Machine-learning estimates, not calculations

ML-predicted r2SCAN+rVV10 run on Ag(001) bonded to rock salt-structured NbN(110) (remark: this method has passed no lab check, and failed one on pairs that react) finished: interfacial work of separation = 2.2 J/m2
ML-predicted r2SCAN+rVV10 run on ErMg(100) [Pm-3m]/MgGeO3(110) [C2/c] (remark: this method failed a lab check: work of separation) finished: interfacial work of separation = 2.23 J/m2
ML-predicted r2SCAN+rVV10 run on Pm-3m FeRh(110) on Fm-3m Cu(100) finished: interfacial work of separation = 3.95 J/m2
ML-predicted r2SCAN+rVV10 run on Be(0001) bonded to Sn-terminated orthorhombic perovskite-structured SrSnO3(010) (remark: this method failed a lab check: a work of adhesion's change between two substrates) finished: interfacial work of separation = 2.36 J/m2
ML-predicted r2SCAN+rVV10 run on YbPd(111) [Pm-3m]/BaMg2Sb2(0001) [P-3m1] (remark: this method failed a lab check: work of separation) finished: interfacial work of separation = 2.24 J/m2
ML-predicted r2SCAN+rVV10 run on Al(111) bonded to TiSi2(001) (C54 type) (remark: this method has passed no lab check, and failed one on pairs that react) finished: interfacial work of separation = 2.4 J/m2
ML-predicted r2SCAN+rVV10 run on Co2MnAl(100) [Fm-3m]/NiSi2(111) [Fm-3m] finished: interfacial work of separation = 3.61 J/m2
ML-predicted r2SCAN+rVV10 run on RbCaF3(110) [Pm-3m]/La3TaO7(001) [Cmcm] finished: interfacial work of separation = 1.05 J/m2
ML-predicted r2SCAN+rVV10 run on MoP2(111) [Cmc2_1]/Be(0001) [P6_3/mmc] finished: interfacial work of separation = 2.51 J/m2
ML-predicted r2SCAN+rVV10 run on I4/mmm ZrH2(101) on P21/c Ba2Bi2O5(100) (remark: this method failed a lab check: work of separation) finished: interfacial work of separation = 1.04 J/m2
ML-predicted r2SCAN+rVV10 run on TaN(10-10) [P-62m]/TaAs2(10-1) [C2/m] finished: interfacial work of separation = 2.28 J/m2
ML-predicted r2SCAN+rVV10 run on MoO2(101) [P4_2/mnm]/Mg(10-11) [P6_3/mmc] finished: interfacial work of separation = 2.06 J/m2